# ML estimates (not simulated directly)

We ran ML-r2SCAN+rVV10 on SrBrCl (P2/c, #13) (remark: without LO-TO splitting) and found that its highest-frequency Γ mode without LO–TO splitting is 202 cm^-1.